{"compound": "Sr2PF", "space_group": "Fd-3m", "system": "Li on Sr's site", "method": "ML-HSE06 hybrid DFT", "remark": "further charges may be stable", "ε(0/1-) − E_v [eV]": 0.44}